| Crystal | Space group | Functional | Absorption of a small sphere in water (700 to 1350 nm) [μm²/μm³] |
|---|---|---|---|
| ZnPt₃Sb | I4mm | ML-r²SCAN | 4.52 |